Properties predicted by machine learning (not simulated directly)

[ML-HSE06 with spin–orbit coupling] GaAsP (6.25% P)/SiGe (71.875% Ge) heterojunction, pseudomorphic on GaAs(001) (remark: this method failed a lab check): hole barrier from the first layer into the second = -0.37 eV
[ML-HSE06 with spin–orbit coupling] InGaAs (25% In)/GeSn (6.25% Sn) heterojunction, pseudomorphic on GaAs(001) (remark: this method failed a lab check): hole barrier from the first layer into the second = -0.59 eV
[ML-HSE06 with spin–orbit coupling] HgCdTe (12.5% Hg)/In0.75Al0.25As0.9375Sb0.0625 heterojunction, pseudomorphic on MgTe(001) (remark: this method failed a lab check): hole barrier from the first layer into the second = -0.19 eV
[ML-HSE06 with spin–orbit coupling] InAlAs (87.5% In)/InSb heterojunction, pseudomorphic on CdSe0.6875Te0.3125(110) (remark: this method failed a lab check): hole barrier from the first layer into the second = -0.83 eV
[ML-HSE06 with spin–orbit coupling] InGaP (12.5% In)/Ge heterojunction, pseudomorphic on GaAs(110) (remark: this method failed a lab check): hole barrier from the first layer into the second = -0.93 eV
[ML-HSE06 with spin–orbit coupling] In0.0625Al0.125Ga0.8125As0.875Sb0.125/GaAs0.5625P0.4375 on GaAs(001) (remark: this method failed a lab check): hole barrier from the first layer into the second = 0.31 eV
[ML-HSE06 with spin–orbit coupling] AlAsSb (12.5% Sb)/InAlAs (87.5% In) heterojunction, pseudomorphic on InP(001) (remark: this method failed a lab check): hole barrier from the first layer into the second = -0.27 eV
[ML-HSE06 with spin–orbit coupling] InGaAs (37.5% In)/Zn0.25Cd0.1875Mg0.5625Se heterojunction, pseudomorphic on InP(001) (remark: this method failed a lab check): hole barrier from the first layer into the second = 1.39 eV
[ML-HSE06 with spin–orbit coupling] In0.5625Al0.4375As0.9375P0.0625/InAs0.3125P0.6875 on GaAs(001) (remark: this method failed a lab check): hole barrier from the first layer into the second = 0.00 eV
[ML-HSE06 with spin–orbit coupling] Al0.3125Ga0.6875As0.8125P0.1875/In0.6875Al0.3125As on In0.045Ga0.955As(001) (remark: this method failed a lab check): hole barrier from the first layer into the second = -0.27 eV
[ML-HSE06 with spin–orbit coupling] HgMgSe (56.25% Hg)/AlSb heterojunction, pseudomorphic on ZnS0.4Te0.6(110) (remark: this method failed a lab check): hole barrier from the first layer into the second = -1.25 eV
[ML-HSE06 with spin–orbit coupling] InGaSb (50% In)/GaAsSb (68.75% Sb) heterojunction, pseudomorphic on AlAs0.1875Sb0.8125(110) (remark: this method failed a lab check): hole barrier from the first layer into the second = 0.35 eV